{"formula": "AgCdGaSe3", "sg": "#8", "xc": "ML-r²SCAN+rVV10", "isotropic average of the lattice thermal conductivity tensor at 300 K without isotopic disorder (phonon Boltzmann equation, r2SCAN meta-GGA) [W/mK]": 0.99}
{"formula": "AlAs0.75Sb0.25/AlAs0.125Sb0.875 interface on GaSb(001)", "xc": "ML-HSE06 with spin–orbit coupling", "remark": "this method failed a lab check", "conduction band lineup (AlAs0.125Sb0.875 measured from AlAs0.75Sb0.25) [eV]": 0.51}
{"formula": "HgAsIrPd", "sg": "#141", "case": "pair of Pd_Hg and Hg_Pd antisite defects, charge: 0", "xc": "ML-r²SCAN", "formation energy of a close antisite pair [eV]": 1.13}
{"formula": "amorphous Ni-La-P (42 at.% La and 8 at.% P, balance Ni)", "xc": "ML-r²SCAN", "remark": "a learned potential made the glass", "E_form [eV atom⁻¹]": -0.43}
{"formula": "AlHfVO6", "sg": "#13", "case": "(010) facet", "xc": "ML-r²SCAN", "surface energy per unit area [J/m2]": 1.00}
{"formula": "Th4PtO9", "sg": "#69", "xc": "ML-HSE06", "predicted E_gap [eV]": 3.07}
{"formula": "NaSrCaGeN3", "sg": "C2/c", "xc": "ML-r²SCAN", "modulus of rigidity [GPa]": 44.5}
{"formula": "Cs5H3I2", "sg": "#12", "xc": "ML-HSE06", "ε_inf": 2.80}
{"formula": "amorphous Si26.1Ta9.6O40.5N23.8", "xc": "ML-r²SCAN", "remark": "a learned potential made the glass", "E_form [eV atom⁻¹]": -2.11}
{"formula": "amorphous Co-Si-P (17 at.% Si and 12 at.% P, balance Co)", "xc": "ML-r²SCAN", "remark": "a learned potential made the glass", "gravimetric density [g/cm³]": 7.67}
{"formula": "Fr2CsPa3F18", "sg": "#2", "xc": "ML-r²SCAN+rVV10", "predicted E_gap [eV]": 4.69}
{"formula": "Sn2SeS6", "sg": "P-31m", "xc": "ML-r²SCAN and r²SCAN+rVV10", "ε_s": 25.2}
{"formula": "CaPd", "sg": "#221", "case": "(110) facet", "xc": "ML-r²SCAN", "r²SCAN adsorption energy of O [eV]": -1.15}
{"formula": "AgAlGeTe4", "sg": "#82", "xc": "ML-r²SCAN", "ΔH_f [eV atom⁻¹]": -0.26}
{"formula": "CdZnTe2", "sg": "#122", "case": "Cd-site Li (LiCd)", "xc": "ML-HSE06", "remark": "further charges may be stable", "transition level ε(0/−) measured from the VBM [eV]": 0.04}
{"formula": "YZn4Au", "sg": "#123", "xc": "ML-r²SCAN", "unscreened plasma frequency [eV]": 6.07}
{"formula": "Ca6Ag5Au", "sg": "#65", "xc": "ML-r²SCAN", "ΔH_f [eV atom⁻¹]": -0.35}
{"formula": "K2WO3S", "sg": "#12", "case": "(10-1) facet", "xc": "ML-r²SCAN", "VBM depth below vacuum [eV]": 5.21}
{"formula": "rhombohedral antimony(0001) with a rhombohedral lithium cobalt oxide (10-14) overlayer", "xc": "ML-r²SCAN+rVV10", "remark": "this method failed a lab check", "W_sep [J/m2]": 0.60}
{"formula": "SrCa4Ga2Cu3Si3", "sg": "P21", "xc": "ML-r²SCAN", "bulk modulus [GPa]": 56}
{"formula": "aluminum antimonide (001)/palladium diarsenide interface", "xc": "ML-r²SCAN", "γ_int [J/m2]": 0.53}
{"formula": "amorphous S-Te-Ge-Sb (23 at.% Te, 16 at.% Ge and 14 at.% Sb, balance S)", "xc": "ML-r²SCAN", "remark": "a learned potential made the glass", "low-frequency dielectric constant": 14.6}
{"formula": "indium arsenide (001)/Y5Sn3 interface", "xc": "ML-r²SCAN with HSE06 band edges", "remark": "this method failed a lab check", "barrier height Φ_Bn [eV]": -0.60}
{"formula": "a-SiO2/PO_x/a-HfO2 (3.6×10¹⁴ P atoms/cm² in the interlayer)", "xc": "ML-r²SCAN", "remark": "a learned potential made the glass; this method failed a lab check; the HfO2 is largely crystalline", "threshold voltage shift [V]": -0.478}
{"formula": "AgC6F5", "sg": "Cmcm", "case": "interstitial H", "xc": "ML-DD-RSH-CAM", "remark": "further charges may be stable", "transition level ε(0/−) measured from the VBM [eV]": 3.83}
{"formula": "amorphous B26.4Al20.7O17.5N35.4", "xc": "ML-r²SCAN with HSE06's shift", "remark": "a learned potential made the glass; this method failed a lab check", "predicted E_Tauc [eV]": 4.55}
{"formula": "Ti5Ga3", "sg": "#193", "case": "(10-10) facet", "xc": "ML-r²SCAN", "work function φ [eV]": 4.48}
{"formula": "ScCrS3", "sg": "#182", "xc": "ML-r²SCAN", "modulus of rigidity [GPa]": 48.9}
{"formula": "cubic calcium oxide (100) with a cubic scandium monosulfide (100) overlayer", "xc": "ML-r²SCAN+rVV10", "remark": "this method failed a lab check", "W_sep [J/m2]": 0.56}
{"formula": "Ba0.5Pb0.5HfO3/AgNb0.25Sb0.75O3 interface on KTaO3(001)", "xc": "an ML model of a dielectric-dependent hybrid with spin–orbit coupling", "remark": "this method failed a lab check", "conduction band lineup (AgNb0.25Sb0.75O3 measured from Ba0.5Pb0.5HfO3) [eV]": -2.02}
{"formula": "Co4Zn", "sg": "#87", "case": "pair of Co_Zn and Zn_Co antisite defects, charge: 0", "xc": "ML-r²SCAN", "formation energy of a close antisite pair [eV]": -0.01}
{"formula": "amorphous Si24.3Ca15.5O52.4N7.8", "xc": "ML-r²SCAN", "remark": "a learned potential made the glass", "low-frequency dielectric constant": 8.4}